Machine-learning estimates, not calculations

At the ML-predicted r²SCAN+rVV10 level, I4/mcm Hf2Ge(101) on P42/n Nb3Si(100) shows a work of separation of 3.43 J/m².
At the ML-predicted r²SCAN+rVV10 level, Pm-3m NbIr3(100) on Fd-3m YPt2(100) shows a work of separation of 4.58 J/m².
According to ML-predicted r²SCAN+rVV10, V<sub>2</sub>C(110) on ScBO<sub>3</sub>(10-14) (remark: this method failed a lab check: work of separation) has a work of separation of 2.14 J/m².
At the ML-predicted r²SCAN+rVV10 level, Ba<sub>2</sub>Nb<sub>5</sub>O<sub>9</sub>(001) on AuSn<sub>4</sub>(010) shows a work of separation of 0.99 J/m².
According to ML-predicted r²SCAN+rVV10, P6/mmm ZrB2(10-11) on Pbca ZnAs(010) (remark: this method failed a lab check: work of separation) has a work of separation of 1.91 J/m².
At the ML-predicted r²SCAN+rVV10 level, NiAl(110) on Ta<sub>2</sub>GaC(0001) shows a work of separation of 4.48 J/m².
At the ML-predicted r²SCAN+rVV10 level, Fm-3m Al(100) on C2/m NbSb2(20-1) shows a work of separation of 1.57 J/m².
According to ML-predicted r²SCAN+rVV10, Ta<sub>2</sub>Ni(101) on Ni<sub>2</sub>B(101) has a work of separation of 5.13 J/m².
At the ML-predicted r²SCAN+rVV10 level, Re(0001) on B-ended Mo2B(001) (CuAl2 structure) (remark: this method has passed no lab check, and failed one on pairs that react) shows a work of separation of 5.42 J/m².
According to ML-predicted r²SCAN+rVV10, P63/mmc InGaO3(0001) on Pbcn MgNb2O6(100) has a work of separation of 0.93 J/m².
According to ML-predicted r²SCAN+rVV10, Fm-3m HfB12(100) on Fm-3m Cu(110) has a work of separation of 3.2 J/m².
According to ML-predicted r²SCAN+rVV10, P63/m Ti3Se4(11-20) on P63mc InN(10-10) (remark: this method failed a lab check: work of separation) has a work of separation of 0.95 J/m².
At the ML-predicted r²SCAN+rVV10 level, Y<sub>2</sub>BiO<sub>2</sub>(001) on AgAlTe<sub>2</sub>(101) (remark: this method failed a lab check: work of separation) shows a work of separation of 1.96 J/m².
According to ML-predicted r²SCAN+rVV10, Ti<sub>3</sub>O(0001) on Be(0001) has a work of separation of 4.14 J/m².
At the ML-predicted r²SCAN+rVV10 level, SrPd<sub>5</sub>(0001) on KO(111) (remark: this method failed a lab check: work of separation) shows a work of separation of 0.65 J/m².
At the ML-predicted r²SCAN+rVV10 level, NbRh<sub>3</sub>(110) on PdCoO<sub>2</sub>(01-12) shows a work of separation of 3.02 J/m².
At the ML-predicted r²SCAN+rVV10 level, Fd-3m LaRu2(100) on P21/m HfSe3(001) (remark: this method failed a lab check: work of separation) shows a work of separation of 1.82 J/m².
According to ML-predicted r²SCAN+rVV10, P6/mmm TiB2(10-11) on P42/mnm CoF2(100) (remark: this method failed a lab check: work of separation) has a work of separation of 1.46 J/m².
According to ML-predicted r²SCAN+rVV10, ZrGe<sub>2</sub>(021) on Ti<sub>8</sub>Se<sub>3</sub>(001) has a work of separation of 2.53 J/m².
According to ML-predicted r²SCAN+rVV10, Nb<sub>3</sub>Sn(111) on K<sub>2</sub>O(111) (remark: this method failed a lab check: work of separation) has a work of separation of 2.18 J/m².
At the ML-predicted r²SCAN+rVV10 level, Zn(0001) on V2O5(001) (shcherbinaite structure) (remark: this method failed a lab check: a work of adhesion's change between two substrates) shows a work of separation of 0.66 J/m².
According to ML-predicted r²SCAN+rVV10, TaRu(110) on PdGe(111) has a work of separation of 3.48 J/m².
At the ML-predicted r²SCAN+rVV10 level, LaLuO<sub>3</sub>(001) on ZnSnAs<sub>2</sub>(110) shows a work of separation of 1.22 J/m².
According to ML-predicted r²SCAN+rVV10, TiSe(10-10) on MgAl<sub>2</sub>Se<sub>4</sub>(0001) (remark: this method failed a lab check: work of separation) has a work of separation of 0.22 J/m².
According to ML-predicted r²SCAN+rVV10, TaTe<sub>2</sub>(20-1) on Pt<sub>2</sub>Si(101) has a work of separation of 0.97 J/m².
At the ML-predicted r²SCAN+rVV10 level, TaS<sub>2</sub>(0001) on ZrTe(11-20) shows a work of separation of 1.26 J/m².
At the ML-predicted r²SCAN+rVV10 level, Nb<sub>4</sub>O<sub>5</sub>(100) on Pt<sub>2</sub>Si<sub>3</sub>(10-10) shows a work of separation of 2.71 J/m².
According to ML-predicted r²SCAN+rVV10, Ti<sub>3</sub>AlC(100) on Pd(110) has a work of separation of 4.62 J/m².
At the ML-predicted r²SCAN+rVV10 level, VB<sub>2</sub>(10-11) on Li(110) shows a work of separation of 2.27 J/m².
According to ML-predicted r²SCAN+rVV10, Pb(001)/fluorite-type BaF<sub>2</sub>(110) (remark: this method failed a lab check: a work of adhesion's change between two substrates) has a work of separation of 0.27 J/m².
At the ML-predicted r²SCAN+rVV10 level, R-3m KErS2(10-14) on Pm-3m CsCl(110) shows a work of separation of 0.45 J/m².
According to ML-predicted r²SCAN+rVV10, YMg(110) on MgPd(110) has a work of separation of 2.26 J/m².